Every entry in this file is a machine-learned estimate of what the listed functional would return, not a calculated or measured result. Some random noise has been added.

The value we adopt for the ML-HSE06 defect-defect binding energy of a pair of adjacent defects in quartz-type GeO2 comprising substitutional Sn on the Ge site and substitutional Zr on the Ge site (remark: all defects neutral) is 0.2 eV.
The ML-HSE06 prediction for the complex binding energy (sum of the two neutral formation energies minus that of the neutral pair) of Te at a site normally held by O with a vacancy on the O sublattice as its nearest neighbour in HfSiO4 is 1.0 eV.
For Ta at a site normally held by B and an extra Li atom between lattice sites side by side in cubic BN, ML-HSE06 gives the neutral-pair binding energy as -0.1 eV.
ML-HSE06 puts the defect binding energy (pair and separate parts all uncharged, positive means bound) for a complex of Ru at an interstitial site and a single Zn atom replacing La at nearest-neighbour separation in hexagonal La2O3 at 4.40 eV.
Within the ML-HSE06 approximation, the defect-pair binding energy (all species neutral, positive for attraction) for one C atom in place of a host Si atom directly beside one B atom in an interstitial position in α-quartz SiO2 takes the value 4.7 eV.
Note on substitutional H on the P site paired with one As atom in place of a host Ga atom at nearest-neighbour distance in GaP: pair binding energy (energy of the isolated neutral defects minus that of the neutral pair) with ML-HSE06 is 2.86 eV.
Within ML-HSE06, the neutral complex binding energy for substitutional Si on the O site and the Hf_Ti substitutional defect in adjacent positions in the rutile TiO2 lattice comes to -0.59 eV.
At the ML-HSE06 level, the binding energy (neutral pair relative to its separate neutral parts, positive if bound) for a single Na interstitial and the Hf_i defect side by side in Si2N2O (Cmc21) is about 1.0 eV.
Here the defect-defect binding energy for a vacancy left by a missing W atom in the first coordination shell of substitutional Ga on the W site in monolayer WSe2 (remark: all defects neutral) is given by ML-HSE06 as 0.9 eV.
According to ML-HSE06, the binding energy (energy released when two neutral defects form a neutral pair) for the nearest-neighbour configuration of Ta on the Zn sublattice and a vacant Zn site in wurtzite ZnO equals about 3.9 eV.
Next is a defect pair in BN (F-43m) with Ba substituting for B next to an extra Cr atom between lattice sites, where ML-HSE06 puts the pair binding energy (neutral charge states, negative if unbound) at 5.4 eV.
Checked the ML-HSE06 binding energy (drop in energy from two distant neutral defects to one neutral pair) for a pair of adjacent defects in InP (F-43m) comprising a single Sb atom replacing In and the vanadium interstitial and got 1.3 eV.
For AlAs (F-43m) containing the C_As substitutional defect and Te on the As sublattice as nearest neighbours (remark: all defects neutral), the binding energy at the ML-HSE06 level of theory is about 2.06 eV.
Note that the ML-HSE06 complex binding energy (sum of the two neutral formation energies minus that of the neutral pair) for C substituting for Si next to one Au atom in an interstitial position in hafnon, HfSiO4 is 1.7 eV.
Question: For a pair of adjacent defects in InGaAs2 (P-4m2) comprising Pt at a site normally held by In and a vacant As site, what is the defect-pair binding energy (all species neutral, positive for attraction) in ML-HSE06? Answer: about 0.93 eV.
For the Y_Si substitutional defect directly beside interstitial Cu in SiO2 (P3221), the neutral binding energy (referenced to the two isolated neutral defects, positive if pairing is favoured) at the ML-HSE06 level of theory is 6.3 eV.
